Within ML-r2SCAN, CuNaSi$_{6}$As$_{6}$ (P2/m) (remark: without LO-TO splitting) is found to have a highest Γ-point phonon frequency of 459 cm⁻¹.
the cesium thallium bismuth sulfide Cs$_{2}$TlBiS$_{3}$ (P2$_{1}$) was studied in ML-r2SCAN+rVV10 (remark: without LO-TO splitting), where its highest Γ-point phonon frequency equals 315 cm⁻¹.
Within ML-r2SCAN, the sodium lanthanum iridium oxide Na$_{4}$La$_{2}$IrO$_{7}$ (C2/m) (remark: without LO-TO splitting) is found to have a highest Γ-point phonon frequency of 596 cm⁻¹.
the rubidium cesium protactinium telluride Rb$_{2}$CsPaTe$_{4}$ (P2/m) was studied in ML-r2SCAN+rVV10 (remark: without LO-TO splitting), where its highest Γ-point phonon frequency equals 161 cm⁻¹.